Surrogate-model predictions

We ran estimated r²SCAN+rVV10 on rhombohedral Bi<sub>2</sub>Te<sub>2</sub>Se(0001) deposited on monoclinic bismuth vanadate (010) and found that its work of separation W<sub>sep</sub> is 0.29 J/m².